These calculated values have been blurred a little, so none is exact.

Using approximate hybrid DFT (HSE06), we find that the migration barrier (along [0 0 1]) for interstitial Ru (Ru_i) diffusion in zircon-type HfSiO4 (2+ charge state) (remark: At the highest saddle the closed shell isn't the lowest electronic state; If the spin changes on the way, to 2 unpaired electrons, the barrier in r2SCAN could be as low as 1.84 eV; If the spin changes on the way, to 2 unpaired electrons, the barrier in HSE06 could be as low as 1.96 eV) is 2.2 eV.
In approximate hybrid DFT (HSE06), the binding energy (positive if they attract) (between neutral defects) associated with the N_Ge–Al_Ge center in Ge-I is 1.51 eV.
In the case of the V_O–Ga_Zr center in monoclinic ZrO2 (P21/c, #14) (remark: the host may rearrange around Ga_Zr(+2)), the binding energy (positive if they attract) (Fermi level at the host's own trapped hole's level) from approximate hybrid DFT (HSE06) is about 1.06 eV.
Approximate hybrid DFT (HSE06) puts the binding energy (positive if they attract) (between neutral defects) for the C_O–Al_Si center in alpha-quartz SiO2 (P3221, #154) (remark: Al_Si–C_O(0) has rearranged away from the named sites) at about 2.1 eV.
Method: approximate hybrid DFT (HSE06); property: partition energy (inside In0.5Al0.5As less inside InP); structure: Sb in place of As or P at the interface of In0.5Al0.5As on InP(001) (1.43×10¹⁴ per cm²); value: about 0.2 eV.
In the approximate r²SCAN+rVV10 with HSE06 band edges description of the 2D heterostructure ZrSeS/HfSSe (remark: this method failed a lab check: barrier for holes), the hole barrier from the lower sheet into the upper is 0.2 eV.
In the case of Immm Nb3B4(101) on R-3m Ge4As2Te7(0001) (remark: this method failed a lab check: work of separation), the work of separation from approximate r²SCAN+rVV10 is about 2.11 J/m².
The table lists the approximate r²SCAN+rVV10 unrelaxed work of separation for WSSe monolayer (S side down) on a TiN(110) electrode as about 0.80 J/m².
For the 2D heterostructure PtSe2/TiNBr, approximate r²SCAN+rVV10 with HSE06 band edges gives the electron barrier from the lower sheet into the upper as about 1.0 eV.
Modelling V_O-mediated N_O diffusion in hexagonal La2O3 (1+ charge state) with approximate DFT (r2SCAN), one finds that the upper bound on the migration barrier (in all three dimensions) is about 0.7 eV.
Property: segregation energy at the deepest site; system: Zr in W at 650 K; approximate DFT (r2SCAN) value: about -0.75 eV.
Within the approximate HSE06 with spin–orbit coupling approximation, the shift of the electron barrier for substitutional Sn on Si site 1 of plane 4, with 4 Si nearest neighbors, in sample 2 of an amorphous Mo0.33Si0.67 contact to Si takes the value -0.17 eV.
